{"compound": "cubic Sr₄Co₇Si₆", "space_group": "Im3̄m", "method": "ML-r2SCAN", "elastic constant (C44) [GPa]": 61}
{"compound": "orthorhombic ordered Hf₀.₇₅Ti₀.₂₅Si₀.₅Ge₁.₅", "space_group": "Pmma", "method": "ML-r2SCAN", "elastic constant (C44) [GPa]": 90}
{"compound": "tetragonal Ag₂Pd₃CuGe₄", "space_group": "P4̄m2", "method": "ML-r2SCAN", "elastic constant (C44) [GPa]": 24}
{"compound": "Rh7Zn5B3", "space_group": "Pmma", "method": "ML-r2SCAN", "elastic constant (C44) [GPa]": 87}